TiRuZn (I4mm) by ML-DFT (r2SCAN) -> estimated band gap 0.00 eV